In in No. 139, dilute Y solute / ML-r²SCAN / heat of solution from its element: -1.50 eV
Ir in Fm-3m, dilute As solute / ML-r²SCAN / heat of solution from its element: 1.61 eV
Zn in Fd-3m, dilute Si solute / ML-r²SCAN / heat of solution from its element: 0.75 eV
body-centered cubic Nb, dilute B solute / ML-r²SCAN / heat of solution from its element: -0.06 eV